Crystal & Space group & Functional & Remark & Result \\
\hline
CrY on amorphous SiO2 & - & ML-r²SCAN & a learned potential made the glass; this method failed a lab check & gate electrode EWF 3.19 eV \\
Au5Bi3Sn2In2Sc & P4/mmm & ML-r²SCAN & - & incompressibility 74 GPa \\